{"compound": "junction between In0.1875Al0.625Ga0.1875As and GaAs, strained to Si0.375Ge0.625 (001)", "method": "ML-HSE06+SOC", "remark": "this method failed a lab check", "E_c(second layer) - E_c(first layer) [eV]": -0.16}
{"compound": "trigonal ordered Hf0.75Ti0.25Zn2", "space_group": "P3m1", "method": "ML-r²SCAN", "G [GPa]": 76}
{"compound": "Al2ScCr3V4", "space_group": "P-4m2", "method": "ML-r²SCAN", "formation energy per atom [eV/atom]": -0.05}
{"compound": "Cs8Rb2TaTe9S6", "space_group": "Pm", "method": "ML-HSE", "estimated band gap [eV]": 1.25}
{"compound": "Li2SiO3 (100)–Pb (111) interface", "method": "ML-r2SCAN+rVV10 with HSE06 band edges", "E_c − E_F at the interface [eV]": 3.55}
{"compound": "monoclinic HgCu2SiTe3Se", "space_group": "Cm", "system": "nitrogen substituting for tellurium", "method": "ML-HSE", "remark": "further charges may be stable", "ε(0/−1) − E_v [eV]": 0.02}
{"compound": "amorphous As15Te14Si5S66", "method": "ML-HSE", "remark": "a learned potential made the glass", "estimated E_g excluding tail states [eV]": 2.31}
{"compound": "Pnma TiSi(110) on I4/mmm Li2CN2(101)", "method": "ML-r2SCAN+rVV10 with HSE06 band edges", "remark": "this method failed a lab check", "E_c − E_F at the interface [eV]": 2.26}
{"compound": "tetragonal Ru2Co3AlCe3", "space_group": "P-4m2", "method": "ML-r²SCAN", "estimated band gap [eV]": 0.00}
{"compound": "amorphous SbSeS (atomic ratio Sb:Se:S = 7:7:86)", "method": "ML-r2SCAN with HSE06's shift", "remark": "a learned potential made the glass; this method failed a lab check", "estimated Tauc bandgap E_g [eV]": 2.09}
{"compound": "tetragonal Ra2SiO4", "space_group": "I4_1/a", "system": "silicon monovacancy", "method": "ML-HSE", "remark": "further charges may be stable", "ε(+1/0) − E_v [eV]": 1.79}
{"compound": "ZnTiO3 (10−14)–Cd (0001) interface", "method": "ML-r2SCAN+rVV10 with HSE06 band edges", "E_c − E_F at the interface [eV]": 0.87}
{"compound": "In0.4375Al0.5625As0.4375P0.5625/Al0.875Ga0.125As0.8125P0.1875 on In0.75Al0.25As(110)", "method": "ML-HSE06+SOC", "remark": "this method failed a lab check", "E_v(first layer) - E_v(second layer) [eV]": -0.07}
{"compound": "orthorhombic CrSiTe3", "space_group": "Pmc2_1", "method": "ML-r2SCAN+rVV10", "G [GPa]": 16.5}
{"compound": "amorphous Al50Ga30Y20 oxide", "method": "ML-r²SCAN", "remark": "a learned potential made the glass", "energy of formation [eV/atom]": -2.99}
{"compound": "orthorhombic GaY3S6", "space_group": "Cmc2_1", "system": "zirconium substituting for yttrium", "method": "ML-r2SCAN with HSE06 band edges", "remark": "further charges may be stable", "ε(+1/0) − E_v [eV]": 2.50}
{"compound": "amorphous Ga27.2Al12.8O60", "method": "an ML model of a learned potential", "mass density (ρ) [g/cc]": 3.90}
{"compound": "amorphous Al14.7Hf12.2Zr8.9O64.2", "method": "ML-r2SCAN+rVV10", "remark": "a learned potential made the glass", "mass density (ρ) [g/cc]": 6.26}
{"compound": "amorphous Zr76Si24 oxide", "method": "ML-r²SCAN", "remark": "a learned potential made the glass", "static relative permittivity ε_r": 17.6}
{"compound": "Pd4Cu3Au", "space_group": "P4/mmm", "system": "(312) surface", "method": "ML-r2SCAN+rVV10", "electron work function [eV]": 5.00}
{"compound": "triclinic ZrCa4N4", "space_group": "P-1", "system": "zinc substituting for nitrogen", "method": "ML-r2SCAN with HSE06 band edges", "remark": "further charges may be stable", "ε(+1/0) − E_v [eV]": 1.78}
{"compound": "tetragonal Sn5Cr4TlLa8Te9", "space_group": "I-4", "method": "ML-HSE", "estimated band gap [eV]": 0.00}
{"compound": "monoclinic Bi2SbSe5", "space_group": "P2/m", "system": "(10-2) surface plane", "method": "ML-r2SCAN+rVV10", "surface formation energy [J/m2]": 0.27}
{"compound": "AuGa/SiGe (001)", "method": "ML-r2SCAN with HSE06 band edges", "remark": "this method failed a lab check", "E_c − E_F at the interface [eV]": 0.82}